Values estimated by a neural network for possibly hypothetical materials

Q: What does ML-r2SCANh give for monoclinic Zn₈Ga₁₆Si₈As₃₁P (Cm, #8)?
A: The net magnetic moment is 0.000 μB per atom.

Task: estimate the ML-r2SCAN+U result for Al2NiO4 (Fd-3m).
Answer: net magnetic moment 0.000 μB per atom

Q: What does ML-r2SCAN give for rhombohedral Sr₄In₄O₁₁ (R3̄m, #166)?
A: The net magnetic moment is 0.001 μB per atom.

Task: estimate the ML-r2SCAN+rVV10 result for AgSi2Bi3 (P21/m).
Answer: net magnetic moment 0.000 μB per atom

Q: What does ML-LDA give for Ga6Pd16Al7 (Fm-3m)?
A: The net magnetic moment is 0.000 μB per atom.

Q: What does ML-rev-vdW-DF2 give for orthorhombic FeO₂ (Cmce, #64)?
A: The net magnetic moment is 0.000 μB per atom.

Task: estimate the ML-r2SCAN+rVV10 result for Ce2NiSnIBr (P3m1).
Answer: net magnetic moment 0.002 μB per atom

Q: What does ML-r2SCAN give for cubic Y₂Cu₃Hg₂W₉ (Fm3̄m, #225)?
A: The net magnetic moment is 0.000 μB per atom.

Task: estimate the ML-r2SCAN result for Er4Ni13C4 (Cmmm) (remark: 4f moments left out).
Answer: net magnetic moment 0.000 μB per atom

Task: estimate the ML-r2SCAN result for monoclinic CaBe(CO₃)₂ (Pc, #7).
Answer: net magnetic moment 0.000 μB per atom

Task: estimate the ML-r2SCAN result for monoclinic SrNdGaO₄ (P2₁/c, #14) (remark: 4f moments left out).
Answer: net magnetic moment 0.000 μB per atom

Task: estimate the ML-r2SCAN+rVV10 result for monoclinic RuIn₁₅Sb₈Zn₈ (C2, #5).
Answer: net magnetic moment 0.000 μB per atom